Approximate values from a learned model (not first-principles results).

- zinc tin phosphide (110) contacted by platinum(111): ML-r²SCAN+rVV10 with HSE06 band edges (remark: this method failed a lab check) n-SBH 0.8 eV
- nickel(001)/Al-ended Ti2AlC(0001) (211 MAX structure) interface: ML-r²SCAN+rVV10 (remark: this method failed a lab check) ideal work of separation (W_sep) 4.6 J m⁻²
- NaC (P212121), N on C's site: ML-r²SCAN with HSE06 band edges (remark: further charges may be stable) transition level ε(+/0) measured from the VBM 2.9 eV
- SrV2O6 (#12), neutral missing vanadium atom, V-rich: ML-DFT-r2SCAN formation energy 11.8 eV
- Li2Ti3Ge2PdO13 (#14), N on the O site: ML-DFT-HSE06 (remark: further charges may be stable) transition level ε(+/0) measured from the VBM 1.0 eV
- Tl2ZnSe3(101) surface (#11): ML-DFT-r2SCAN r²SCAN adsorption energy of NH3 -0.5 eV
- BaSr2SnO5 (#71): ML-DFT-r2SCAN static εr 21
- double-layer ThSe2Br2: ML-r²SCAN+rVV10 (remark: this method failed a lab check) interfacial work of separation 0.22 J m⁻²
- Ga2GeSe4 (#66), missing Se atom, under the most favorable growth conditions for the defect: ML-r²SCAN with HSE06 band edges (remark: further charges may be stable) defect formation energy at mid-gap 1.7 eV
- melt-quenched amorphous SiO2–TiO2–Al2O3–B2O3 (65.2 mol% SiO2, 22.5 mol% TiO2, 6.7 mol% Al2O3, 5.6 mol% B2O3): ML-r²SCAN+rVV10 (remark: a learned potential made the glass) density 2.5 g/cm³
- single-layer gallium(II) sulfide on a molybdenum(111) electrode: ML-r²SCAN+rVV10 energy per unit area to separate the interface into unrelaxed slabs 2.6 J m⁻²
- Rb2Cs2CeO4 (#149), temperature: 300 K: ML-DFT-r2SCAN isotope-pure lattice thermal conductivity (LTC) 1.2 W/(m·K)
- LaNi3 on InGaP2(001): ML-DFT-r2SCAN interface energy per unit area -1.6 J m⁻²
- single-layer WSSe (S side down) on a palladium(111) electrode: ML-r²SCAN+rVV10 energy per unit area to separate the interface into unrelaxed slabs 1.3 J m⁻²
- Ba2HfReN5(112) surface (#14): ML-DFT-r2SCAN valence band maximum below the vacuum level 3.8 eV
- In0.5Al0.5As/In0.1875Al0.8125As0.8125Sb0.1875 heterojunction (substrate: Al0.6875Ga0.3125Sb(001)): ML-HSE06 + SOC (remark: this method failed a lab check) Ec(In0.1875Al0.8125As0.8125Sb0.1875) - Ec(In0.5Al0.5As) 0.4 eV
- tin dioxide (101) with a scandium fluoride (110) overlayer: ML-r²SCAN+rVV10 with HSE06 band edges Ev(ScF3) - Ev(SnO2) -2.5 eV
- Zr(0001) on LaAlO3(10−14) (rhombohedral perovskite structure): ML-r²SCAN+rVV10 with HSE06 band edges n-SBH 0.9 eV
- tricalcium tungstate (10-1) contacted by YPt3(110), coincidence cell 2: ML-r²SCAN+rVV10 with HSE06 band edges (remark: this method failed a lab check) n-SBH 1.2 eV
- gold(001)/lithium fluoride (110) (rock salt structure) interface: ML-r²SCAN+rVV10 with HSE06 band edges n-SBH 6.5 eV
- monolayer TiS3 on Rh(100): ML-r²SCAN+rVV10 with HSE06 band edges (remark: this method failed a lab check) n-SBH 0.1 eV
- Ti4VGa3(001) surface (#139): ML-DFT-r2SCAN electron work function 4.0 eV
- Ir3In7 (#229): ML-DFT-r2SCAN plasma energy 3.5 eV
- MnNbCu3Te10 (Cmce): ML-r²SCAN+rVV10 plasma energy 2.2 eV
- La3Mg2Zn (#123): ML-DFT-r2SCAN predicted band gap Eg 0.0 eV
- BaSr2CaSn4O12 (P4/mmm): ML-DFT-HSE06 optical permittivity ε_opt 3.8
- AlInN2(010) [wurtzite (10-10)] contacted by LaMg3(110): ML-r²SCAN+rVV10 with HSE06 band edges (remark: this method failed a lab check) n-SBH 0.5 eV
- Ca4MnTiO8 (#2), neutral missing Mn atom, Mn-rich: ML-r²SCAN+U formation energy 10.4 eV
- P42/nmc HfO2(001) on Cmcm BaPdS2(010): ML-r²SCAN+rVV10 with HSE06 band edges Ev(HfO2) - Ev(BaPdS2) -3.5 eV
- ordered ZnSnAs0.5P1.5 (#5), C on the P site: ML-r²SCAN with HSE06 band edges (remark: further charges may be stable) transition level ε(0/-) measured from the VBM 0.0 eV
- Rb3TlF6 (#225): ML-DFT-r2SCAN ΔHf -2.6 eV/atom
- Si0.0625Ge0.9375/Si0.875Ge0.125 heterojunction (substrate: Si0.25Ge0.75(001)): ML-HSE06 + SOC (remark: this method failed a lab check) Ev(Si0.0625Ge0.9375) - Ev(Si0.875Ge0.125) 0.5 eV